A fitted model's guesses (not simulated directly).

formula & space group & case & functional & remark & result \\
\hline
NbPdZn$_2$ & Pmmn & - & ML-r2SCAN & - & reflectance (633 nm) 56.4 % \\
Sr4PtO6 & R-3c & at 300 K & ML-r2SCAN & - & median lifetime (heat carriers) 7.5 ps \\
Ba2MnI6 & P21/c & - & ML-r²SCAN+U+rVV10 shifted to the HSE06 gap & - & estimated onset above band gap 0.290 eV \\
KRbV2O6 & C2/c & - & ML-r2SCAN & - & highest longitudinal phonon frequency at gamma 1028 cm-1 \\
LiMgRuTe & P1 & - & ML-r2SCAN & - & states at Fermi level 0.287 per eV per atom \\
Ba4PdO6 & R-3c & at 300 K & ML-r2SCAN & - & heat capacity weighted anharmonic linewidth percent of frequency 2.36 \\
NaBi$_2$FeO$_6$ & R3 & - & ML-r2SCAN & - & zero point energy 53.4 meV/atom \\
Ti$_3$V$_7$Fe$_{14}$Si$_8$C & P-4m2 & - & ML-r2SCAN & - & magnetisation 0.031 T \\
BaEuZn$_2$Si$_2$ & P-3m1 & - & ML-r2SCAN & - & bulk over shear modulus 1.32 \\
Ba$_3$LaGa$_2$ & P4/mmm & - & ML-r2SCAN & - & density 4.83 g/cm³ \\
Na$_2$PaI$_5$Cl & I4mm & - & ML-r²SCAN+rVV10 shifted to the HSE06 gap & - & birefringence at long wavelengths 0.0251 \\
NaCdGeO$_3$(OH) & C2 & - & ML-r2SCAN & - & largest longitudinal d 4.8 pC/N \\
AgSr$_3$SbO$_6$ & R-3c & - & ML-r²SCAN with spin–orbit coupling & - & conduction spin splitting coefficient α 0.0000 eV Å \\
film of Pt$_3$Sn(111) on scheelite-structured HfGeO$_4$(001) & - & - & ML-r²SCAN+rVV10 & this method failed a lab check & work of adhesion (at most twice the metal's surface energy) 0.78 J/m² \\
K$_2$BaCr$_2$O$_8$ & R-3m & - & ML-r2SCAN & - & gap slope with pressure -4 meV/GPa \\
Y2Rh4GaGe3 & P-4m2 & - & ML-r2SCAN & - & interband ε2 (1.25 eV) 25.7 \\
BaMgGe & Pnma & - & ML-r2SCAN & - & Debye temperature of the mean phonon frequency 251 K \\
neodymium oxyselenide & P-3m1 & Nd self-interstitial (Nd$_{\mathrm{i}}$) & ML-HSE06 & further charges may be stable; 4f levels left out & transition level below conduction band (0/-1) 0.13 eV \\
Cu2NiIn & P4/mmm & - & ML-r2SCAN & - & lowest plasma frequency 6.12 eV \\
lithium hexafluoromanganate(IV) & P6$_3$mc & - & ML-r²SCAN+U shifted to the HSE06 gap & - & estimated onset above band gap 0.105 eV \\
La4Mg7Ge6 & C2/m & - & ML-r2SCAN & - & colour CIELAB (L*) 76.1 \\
Zr2Ga3Co7Rh3 & Pnma & - & ML-r2SCAN & - & mean phonon frequency 181 cm-1 \\
Rb3NaTi2O6 & Cmc21 & at 300 K & ML-r2SCAN & - & heat capacity weighted anharmonic linewidth percent of frequency 4.85 \\
MgCrAg$_2$B & P4/mmm & - & ML-r2SCAN & - & unscreened plasma energy of free electrons 3.92 eV \\
Pu7Nb2Se22 & C2/c & - & ML-optB86b-vdW & - & net moment 0.902 μB/atom \\
Mg2BPN4 & I-4 & - & ML-r²SCANh & - & volume 9.20 Å³/atom \\
Zr$_2$Fe$_2$Pd & C2/c & - & ML-r2SCAN & - & universal anisotropy index 1.01 \\
SrLa$_3$Mg$_3$Cu$_2$ & Cmmm & - & ML-r2SCAN & - & absorption of a small sphere in water (700 to 1350 nm) 5.44 μm²/μm³ \\
ErFeSr$_2$ & C2 & - & ML-r2SCAN & 4f moments left out & size of the spin polarisation at Fermi level 1.1 % \\
VNi$_2$Ga$_5$ & I4/mmm & - & ML-r2SCAN & - & permittivity at 633 nm (ε2) 26.4 \\
ZnGa$_2$GeAs$_4$ & I-42m & - & ML-r2SCAN & - & total infrared intensity 1284 km/mol \\
C$_9$H$_{14}$N$_3$O$_{10}$S$_3$Tb & P-1 & - & ML-r²SCAN+rVV10 shifted to the HSE06 gap & - & direct absorption at 589 nm 0.0 per μm \\